Calculated results with some random noise added

Task: estimate the approximate HSE06 result for F substituting for O paired with an O vacancy in rutile GeO2.
Answer: pair binding energy for a Fermi level at the valence band's top -0.28 eV

Task: estimate the approximate HSE06 result for the S_Si-N_i complex in diamond cubic Si.
Answer: charge-neutral pair binding energy 1.77 eV

Task: estimate the approximate HSE06 result for the F_O-P_Si pair in HfSiO4 (space group I41/amd).
Answer: binding energy (positive if they attract) (Fermi level at the valence band's top) -1.09 eV

Task: estimate the approximate r2SCAN result for the +1 state of the H interstitial in Ge (diamond-cubic).
Answer: activation energy for migration (in all three dimensions) 0.52 eV

Q: What does approximate HSE06 give for the 1NN complex of the Ge_Al substitutional defect with Hf at a site normally held by Al in wurtzite AlN (space group P63mc)?
A: The charge-neutral pair binding energy is 1.88 eV.

Q: What does approximate HSE06 give for the La_Zr-P_Si pair in zircon-type ZrSiO4?
A: The binding energy (positive if they attract) (La_Zr(-1) + P_Si(+1) → La_Zr–P_Si(0)) is 0.61 eV.

Q: What does approximate r2SCAN give for the 0 state of interstitial Pt atoms in Al2O3 (corundum) (remark: r2SCAN's barrier changed by +0.32 eV from the smaller supercell to the larger, so it may not be converged in the cell's size)?
A: The activation energy for migration (in all three dimensions) is 0.94 eV.

Task: estimate the approximate r2SCAN result for interstitially diffusing N in the -1 charge state in MoS2 (space group P63/mmc) (bulk 2H).
Answer: activation energy for migration (within the (0 0 1) plane) 2.28 eV